orthorhombic Nb2O5 (niobium oxide) (Pbam, no. 55); ML-r²SCAN; ν of the strongest IR band: 539 1/cm
tetragonal Cs2PtCl4 (cesium platinum chloride) (P4/mmm, no. 123); ML-r²SCAN+rVV10 and r²SCAN; ν of the strongest IR band: 304 1/cm
SrBaP2O7 (P-1); ML-r²SCAN; ν of the strongest IR band: 1065 1/cm
orthorhombic RbLiThSe3 (rubidium lithium thorium selenide) (Cmcm, no. 63); ML-r²SCAN+rVV10 and r²SCAN; ν of the strongest IR band: 229 1/cm
monoclinic Ag4Ba2Ge2As2Se5S6 (Pm, no. 6); ML-r²SCAN; ν of the strongest IR band: 323 1/cm
rhombohedral Ga2BaP2O7 (R32, no. 155); ML-r²SCAN; ν of the strongest IR band: 921 1/cm
triclinic MnPrSiO5 (P-1, no. 2); ML-r²SCAN+U and HSE06; ν of the strongest IR band: 828 1/cm
RuOF2 (Immm); ML-r²SCAN+rVV10 and HSE06; ν of the strongest IR band: 737 1/cm
hexagonal Ba3Sb4Se9 (P-6, no. 174); ML-r²SCAN+rVV10 and r²SCAN; ν of the strongest IR band: 100 1/cm
monoclinic MnGeS4 (C2/m, no. 12); ML-r²SCAN+rVV10 and HSE06; ν of the strongest IR band: 247 1/cm
orthorhombic Al2K2Si3Te10 (Fdd2, no. 43); ML-r²SCAN; ν of the strongest IR band: 334 1/cm
cubic AlW4Se8 (aluminum tungsten selenide) (F-43m, no. 216); ML-r²SCAN; ν of the strongest IR band: 296 1/cm
monoclinic CaCuF5 (calcium copper fluoride) (C2/c, no. 15); ML-r²SCAN+U and HSE06; ν of the strongest IR band: 557 1/cm
monoclinic CoAlSnF6 (cobalt aluminum tin fluoride) (Cm, no. 8); ML-r²SCAN+rVV10 and r²SCAN; ν of the strongest IR band: 532 1/cm
hexagonal LaHCl2 (P63/mmc, no. 194); ML-r²SCAN+rVV10 and r²SCAN; ν of the strongest IR band: 844 1/cm
rhombohedral NaBiSe2O8 (R-3m, no. 166); ML-r²SCAN; ν of the strongest IR band: 772 1/cm
triclinic Tl13TaSrAs6S19 (P-1, no. 2); ML-r²SCAN+rVV10 and r²SCAN; ν of the strongest IR band: 265 1/cm
orthorhombic CeTaO4F (Pnma, no. 62); ML-r²SCAN; ν of the strongest IR band: 408 1/cm
monoclinic ZnMn3Ba3P2O15 (Cm, no. 8); ML-r²SCAN+U and HSE06; ν of the strongest IR band: 933 1/cm
cubic Ca3Al2Ti3O12 (calcium aluminum titanium oxide) (Ia-3d, no. 230); ML-r²SCAN+U and HSE06; ν of the strongest IR band: 635 1/cm
tetragonal BaSn2P2 (barium tin phosphide) (P42mc, no. 105); ML-r²SCAN+rVV10 and r²SCAN; ν of the strongest IR band: 278 1/cm
tetragonal NaHg2AlTe4 (sodium mercury aluminum telluride) (P4bm, no. 100); ML-r²SCAN+rVV10 and r²SCAN; ν of the strongest IR band: 296 1/cm
hexagonal ScHf3Ge3N9 (P63/mmc, no. 194); ML-r²SCAN; ν of the strongest IR band: 437 1/cm
trigonal Zn3P2S8 (P-3m1, no. 164); ML-r²SCAN; ν of the strongest IR band: 579 1/cm
orthorhombic BaNd2NiO5 (barium neodymium nickel oxide) (Immm, no. 71); ML-r²SCAN+U and HSE06; ν of the strongest IR band: 303 1/cm
trigonal CaCd2N2 (calcium cadmium nitride) (P-3m1, no. 164); ML-r²SCAN; ν of the strongest IR band: 299 1/cm
rhombohedral Sr3CsSbO6 (R-3c, no. 167); ML-r²SCAN; ν of the strongest IR band: 348 1/cm
triclinic BaGeTe3 (P-1, no. 2); ML-r²SCAN+rVV10 and r²SCAN; ν of the strongest IR band: 205 1/cm
orthorhombic ordered Cd0.5Zn0.5Se (Pmn21, no. 31); ML-r²SCAN+rVV10 and r²SCAN; ν of the strongest IR band: 184 1/cm
orthorhombic YKSrSeS2 (Cmcm, no. 63); ML-r²SCAN; ν of the strongest IR band: 191 1/cm
B2AsP (P-4m2); ML-r²SCAN; ν of the strongest IR band: 718 1/cm
tetragonal KGdC2O6 (P42/mnm, no. 136); ML-r²SCAN and HSE06; ν of the strongest IR band: 1469 1/cm